Estimates from a network trained on simulations for known or invented materials (not first-principles results)

NiNb$_3$S$_6$ (space group P-31c), neutral Ni vacancy, Ni-rich chemical potentials; ML-r2SCAN; ΔM$_{tot}$ 0.2 μ_B
AgInO$_2$ (silver indium oxide) (space group P6$_3$/mmc), neutral In vacancy, In-rich chemical potentials; ML-r2SCAN; ΔM$_{tot}$ 2.0 μ_B
Ca$_6$HfO$_8$ (space group Fm-3m), neutral O vacancy, O-rich chemical potentials; ML-r2SCAN; ΔM$_{tot}$ 0.0 μ_B
Ag2CuMnO4 (space group C2/m), neutral O vacancy, O-rich; ML-r2SCAN+U; ΔM$_{tot}$ 0.2 μ_B
C$_{14}$H$_{14}$O$_3$ (space group P-1), neutral H vacancy, H-rich chemical potentials; ML-r2SCAN+U; ΔM$_{tot}$ 1.0 μ_B
TiIr$_3$ (space group P6$_3$/mmc), neutral Ir vacancy, Ir-rich chemical potentials; ML-r2SCAN; ΔM$_{tot}$ 0.0 μ_B
Ba$_4$Yb$_2$Cu$_6$O$_{13}$ (space group Fmmm), neutral O vacancy, O-rich chemical potentials; ML-r2SCAN; ΔM$_{tot}$ 0.0 μ_B
BaPb$_4$O$_9$ (space group P321), neutral Pb vacancy, Pb-rich chemical potentials; ML-r2SCAN; ΔM$_{tot}$ 0.0 μ_B
GdAl3O6 (space group R-3), neutral Al vacancy, Al-rich; ML-r2SCAN; ΔM$_{tot}$ 1.2 μ_B
Ti3P-type Ta$_3$Si, neutral Si vacancy, Si-rich chemical potentials; ML-r2SCAN; ΔM$_{tot}$ 0.0 μ_B
Ba26Sr2As14I9Cl5 (space group Cmc21), neutral Ba vacancy, Ba-rich; ML-r2SCAN+rVV10; ΔM$_{tot}$ 0.1 μ_B
ScInN$_2$ (space group P3), neutral Sc vacancy, Sc-rich chemical potentials; ML-r2SCAN; ΔM$_{tot}$ 1.7 μ_B
Ra8As4Br3Cl (space group R-3m), neutral Ra vacancy, Ra-rich; ML-r2SCAN+rVV10; ΔM$_{tot}$ 1.8 μ_B
Sc3MnAl3Ge2 (space group P-62m), neutral Mn vacancy, Mn-rich; ML-r2SCAN; ΔM$_{tot}$ 3.2 μ_B
Ta$_2$B$_2$SO$_7$ (space group R-3), neutral O vacancy, O-rich chemical potentials; ML-r2SCAN; ΔM$_{tot}$ 0.0 μ_B
VB$_2$ (vanadium diboride) (space group P6/mmm), neutral B vacancy, B-rich chemical potentials; ML-r2SCAN; ΔM$_{tot}$ 0.0 μ_B
YZr40Ti7 (space group Pca21), neutral Zr vacancy, Zr-rich; ML-r2SCAN; ΔM$_{tot}$ 0.0 μ_B
BaZnOS (space group Cmcm), neutral Zn vacancy, Zn-rich; ML-r2SCAN; ΔM$_{tot}$ 0.0 μ_B
Sc2OsFe3 (space group P63/mmc), neutral Fe vacancy, Fe-rich; ML-r2SCAN; ΔM$_{tot}$ 0.3 μ_B
NNb$_4$Sn$_6$ (space group I-43m), neutral N vacancy, N-rich chemical potentials; ML-r2SCAN; ΔM$_{tot}$ 0.0 μ_B
MoCu$_7$ (space group P-6m2), neutral Mo vacancy, Mo-rich chemical potentials; ML-r2SCAN; ΔM$_{tot}$ 0.0 μ_B
Co2InO2 (space group Cmmm), neutral O vacancy, O-rich; ML-r2SCAN; ΔM$_{tot}$ 0.0 μ_B
Hf$_6$Cu$_{14}$NiPt$_{19}$ (space group I-42m), neutral Pt vacancy, Pt-rich chemical potentials; ML-r2SCAN; ΔM$_{tot}$ 0.0 μ_B
NNb$_7$ (space group P-6m2), neutral Nb vacancy, Nb-rich chemical potentials; ML-r2SCAN; ΔM$_{tot}$ 0.0 μ_B